Estimates, from a fitted model

Columns: ML-estimated isotropic shear modulus [GPa]; ML-estimated volume modulus [GPa]; ML-estimated coefficient of thermal conductivity [W/(m K)]
Zn$_3$Pb$_2$, 16.2, 48.7, 18.1